ML estimates for possibly hypothetical materials

We ran ML-r²SCAN with HSE06 band edges on a tungsten substitutional on antimony in In1 Mg2 N4 Sb1 (Pmn2_1, orthorhombic) (remark: further charges may be stable) and found that its transition level above valence band (+1/0) is 2.24 eV.
We ran ML-r²SCAN with HSE06 band edges on a scandium-on-zinc antisite in Sc2 Se4 Zn1 (Fd-3m, cubic) (remark: further charges may be stable) and found that its transition level above valence band (+1/0) is 1.14 eV.
We ran ML-DD-RSH-CAM on a missing nitrogen atom in Al2 In1 N3 (Cm, monoclinic) (remark: further charges may be stable) and found that its transition level above valence band (+1/0) is 3.47 eV.
We ran ML-HSE06 on interstitial hafnium in Al1 Nb1 O4 (C2/m, monoclinic) (remark: further charges may be stable) and found that its transition level above valence band (+1/0) is 4.51 eV.